tetragonal Zn2Rh2Ca (No. 139), Rh and Zn on each other's sites, charge: 0
functional: ML-r2SCAN
site-exchange energy for two neighboring atoms: 0.91 eV